Estimated by a model fitted to DFT

At the ML-r2SCAN+rVV10 level, a TiN (100)/FePt (101) junction shows a work of separation W_sep of 1.98 J/m^2. At the ML-r2SCAN+rVV10 level, a ZrGe2 (010)/YOF (0001) junction (remark: this method failed a lab check: work of separation) shows a work of separation W_sep of 0.62 J/m^2. At the ML-r2SCAN+rVV10 level, an Ag3Sn (001)/ScAs (100) junction shows a work of separation W_sep of 0.99 J/m^2. According to ML-r2SCAN+rVV10, a WC (10-11)/PbS (111) junction (remark: this method failed a lab check: work of separation) has a work of separation W_sep of 1.94 J/m^2.